AuAlS2 (space group R-3m) | ML-r²SCAN with spin–orbit coupling | VB spin splitting: 0.00 meV